Estimates for ideal, clean interfaces

According to estimated r2SCAN+rVV10, Po(100) covered by NiAl(110) has a work of separation of 1.06 J/m².

According to estimated r2SCAN+rVV10, the interface between Ag(001) and orthorhombic perovskite-structured LaGaO3(120) (remark: this method failed a lab check: a work of adhesion's change between two substrates) has a work of separation of 0.81 J/m².

According to estimated r2SCAN+rVV10, NaO(10-10) covered by rhombohedral CuAlO2(01-12) has a work of separation of 1.55 J/m².

According to estimated r2SCAN+rVV10, Ag2GeS3(100) covered by NbSi2(10-10) (remark: this method failed a lab check: work of separation) has a work of separation of 1.6 J/m².

At the estimated r2SCAN+rVV10 level, HfW2(111) covered by Ag(100) shows a work of separation of 3.17 J/m².

At the estimated r2SCAN+rVV10 level, Ti2AlN(0001) covered by Nb3Te(110) shows a work of separation of 4.15 J/m².

According to estimated r2SCAN+rVV10, 4H SiC(10-10) covered by CaCl2(010) has a work of separation of 0.87 J/m².

According to estimated r2SCAN+rVV10, PtGeSe(010) covered by YGe3(010) (remark: this method failed a lab check: work of separation) has a work of separation of 2.41 J/m².

At the estimated r2SCAN+rVV10 level, AlP(110) covered by HfMo2(110) (remark: this method failed a lab check: work of separation) shows a work of separation of 3.47 J/m².

At the estimated r2SCAN+rVV10 level, ThNi2(10-10) covered by Nb(110) shows a work of separation of 4.6 J/m².

At the estimated r2SCAN+rVV10 level, P4/mmm CoPt(100) on P42/mnm ZnF2(100) (remark: this method failed a lab check: work of separation) shows a work of separation of 0.93 J/m².

At the estimated r2SCAN+rVV10 level, P6/mmm HfB2(0001) on Pm-3m ScPt3(111) shows a work of separation of 5.1 J/m².

At the estimated r2SCAN+rVV10 level, Ta(100) covered by SrSn2As2(0001) shows a work of separation of 2.08 J/m².

At the estimated r2SCAN+rVV10 level, Li2Te(111) covered by Mg2NF(001) shows a work of separation of 0.53 J/m².

According to estimated r2SCAN+rVV10, TiO(20-1) covered by WSi2(001) has a work of separation of 2.8 J/m².

At the estimated r2SCAN+rVV10 level, MgAl2O4(100) covered by PtP2(100) shows a work of separation of 1.92 J/m².